Estimated by a model fitted to DFT

We ran ML-predicted r2SCAN+rVV10 on TmTl (110) (Pm-3m) grown on TbNiSb (100) (F-43m) (remark: this method failed a lab check: work of separation) and found that its work of separation is 2 J/m².
When R-3m B(10-11) on 6H SiC(10-10) is calculated with ML-predicted r2SCAN+rVV10, the work of separation is 3.6 J/m².
When Ir(111) on LaAlO3(10−10) (rhombohedral perovskite structure) is calculated with ML-predicted r2SCAN+rVV10 (remark: this method failed a lab check: a work of adhesion's change between two substrates), the work of separation is 1.3 J/m².
When Ir2Si (010) (Pnma) grown on calcium titanate (001) (Pnma) is calculated with ML-predicted r2SCAN+rVV10 (remark: this method failed a lab check: work of separation), the work of separation is 1.6 J/m².